Neural-network predictions for materials that may not exist (not simulated directly)

At the ML-r2SCAN level, Hf16Zr10.4Al8.3O65.3 glass (remark: a learned potential made the glass) shows an ε(0) of 18.3.
According to ML-r2SCAN, GeSbSe glass (atomic ratio Ge:Sb:Se = 10:9:81) (remark: a learned potential made the glass) has an ε(0) of 10.8.
According to ML-r2SCAN, amorphous In22Sn7Se71 (remark: a learned potential made the glass) has an ε(0) of 17.2.
According to ML-r2SCAN, Hf19.9Zn7.5La6.8Al3.4O62.5 glass (remark: a learned potential made the glass) has an ε(0) of 18.8.